All results below come from a machine-learned surrogate that estimates what the named method would give; none is a calculation or measurement. Some random noise has been added.

For Ir(001)/zircon-type YVO₄(100) with 1.0e15 Cl atoms per square centimetre between film and substrate (remark: this method failed a lab check: a work of adhesion's change between two substrates), the ML-r2SCAN+rVV10 relaxed work of separation (impurity left on the energetically preferred surface) is 0.57 J m-2.
The ML-r2SCAN meta-GGA value of the interface segregation energy for one Zr atom in an interstitial position at the junction of CuZn and Si(111) (remark: an idealized interface) is -1.03 eV.
For Ga on a host lattice site at the junction of Mo and Si(111) (remark: an idealized interface), we find the ML-r2SCAN meta-GGA segregation energy to be -1.3 eV.
What does ML-HSE06 hybrid DFT give for the binding energy (positive if they attract) (between neutral defects) of interstitial C next to interstitial O in cubic BAs (F-43m)? about 1.74 eV.
For the N-on-Si substitution at the boundary between Si(111) and a film of Mo (bcc) (remark: an idealized interface), ML-r2SCAN meta-GGA gives the segregation energy (negative when the best interface site is more stable than a site inside the semiconductor) as -2.0 eV.
As for H on O's site next to Mo on Ti's site in rutile TiO2 (P42/mnm), the association energy for neutral defects (isolated defects minus complex) with ML-HSE06 hybrid DFT comes out at -0.2 eV.
Entry for the Au(111)/CuAl2-type Ta₂Si(112) junction incorporating N at a dose of 4.6e14 cm^-2 (remark: not checked against measurements): ML-r2SCAN meta-GGA interfacial work of separation = 1.61 J m-2.
According to ML-r2SCAN meta-GGA, the interfacial dopant segregation energy for a single vanadium interstitial at the Si(001) face beneath a layer of Ta₂Ni (relaxed from COD 1524530) (remark: an idealized interface) equals -2.0 eV.
For reference, the ML-r2SCAN meta-GGA best-site segregation energy (interface minus semiconductor interior) for one In atom in place of a host Si atom placed at the Ca₅Ge₃-on-Si(110) interface (remark: an idealized interface) is about -1.73 eV.
Checked the ML-r2SCAN+rVV10 work of separation for a layer of RuAl(110) on a substrate of α-MoB-type MoB(112) with 7.8e14 C atoms per square centimetre sandwiched between them (remark: this method has passed no lab check, and failed one on pairs that react) and got 4.3 J m-2.
In the ML-HSE06 hybrid DFT description of the antimony-boron pair (Sb_Hf–Bᵢ) in HfSiO₄ (I4₁/amd), the binding energy (positive if they attract) (between neutral defects) is about 2.8 eV.
The predicted binding energy (positive if they attract) (between neutral defects) for the (Cd(Si)–W(Si)) defect complex in silicon, using ML-HSE06 hybrid DFT, is 0.33 eV.
Method: ML-HSE06 hybrid DFT; property: E_bind (energy cost of separating the pair) for neutral defects; structure: the Fe_Ge–B_Si center in zinc-blende Si₀.₅Ge₀.₅ (an ordered alloy); value: 0.40 eV.
Here the pairing energy (energy cost of separating the pair) for neutral pair from neutral constituents for an Al_Ge-F_i pair in Ge is given by ML-HSE06 hybrid DFT as about 0.8 eV.
With the ML-r2SCAN meta-GGA functional, the relaxed work of adhesion for the Rh(111)/FeB-type TiSi(110) boundary decorated with H impurities at 1.3e15 cm⁻² (remark: not checked against measurements) works out to 2.61 J m-2.
For reference, the ML-HSE06 hybrid DFT pairing energy (neutral defects, positive = bound) for a Si–Zn defect pair (Si_Mo–Zn_i) in molybdenite (MoS2) (P6_3/mmc) is about 1.9 eV.
